# ML estimates for materials that may not exist

- Ba3Ho2PdPb3O13 (space group C2/m): ML-r²SCAN hole mass 4 m_e
- Ca3Si2As2P4 (space group I-42d): ML-HSE06 with spin-orbit coupling where it matters, averaged at 300 K, over all directions mean hole mass in HSE06 0.7 mₑ
- Ba5Ca3Mn7TiO24 (space group Cm): ML-r2SCAN+U hole mass 2.9 m_e
- SrReN3 (space group C2/c): ML-r2SCAN, averaged at 300 K, over all directions mean hole mass 4 mₑ
- Ga19Cu2As3Se26 (space group P-1): ML-r2SCAN+rVV10 hole mass 2.7 m_e
- Ca2BiH (space group P4/nmm): ML-r²SCAN hole mass 0.4 m_e
- C7H5Y2Cl (space group P-1): ML-r2SCAN+rVV10 hole mass 2.4 m_e
- ordered Ga0.875Al0.125NbO4 (space group Cm): ML-r²SCAN hole mass 6 m_e
- Ca4Cd6Si5O20 (space group Pnma): ML-r2SCAN+rVV10, averaged at 300 K mean hole mass 4 mₑ
- Sr3Al2As4 (space group C2/c): ML-r2SCAN+rVV10 hole mass 0.4 m_e
- Rb2Ag2ZrSe2S2 (space group C2): ML-r2SCAN+rVV10 hole mass 0.9 m_e
- Ca3HfO4Cl2 (space group P21/c): ML-r²SCAN hole mass 3 m_e
- Pb3TiO5 (space group Pnma): ML-HSE06 with spin-orbit coupling where it matters, averaged at 300 K, over all directions mean hole mass in HSE06 1.5 mₑ
- Sc4Al2O9 (space group P-3c1): ML-r²SCAN hole mass 3 m_e
- ordered Hf0.875Ti0.125SnO3 (space group R-3): ML-r²SCAN hole mass 1.2 m_e
- TlScO3 (space group Pnma): ML-r2SCAN+U+rVV10 mean hole mass 2.3 mₑ
- MgMnSO6 (space group P-31c): ML-r2SCAN+U hole mass 5 m_e
- Rb2CuCdCl6 (space group R-3m): ML-r2SCAN+rVV10 hole mass 2.2 m_e
- Pb2MgO5 (space group Cmcm): ML-r2SCAN, averaged at 300 K, over all directions mean hole mass 1.8 mₑ
- Ba2Hf2Ge3O12 (space group P212121): ML-r²SCAN hole mass 15 m_e
- Ba2LaSbO6 (space group R-3): ML-r²SCAN hole mass 3.1 m_e
- SmHS (space group P63/mmc): ML-r²SCAN hole mass 0.5 m_e
- KIBr2 (space group R-3m): ML-r2SCAN+rVV10 hole mass 2.1 m_e
- Ag2ZnSiS4 (space group I-4): an ML model of a calculation of effective masses (r2SCAN on HSE06's structure, without spin-orbit coupling) mean hole mass 1.4 mₑ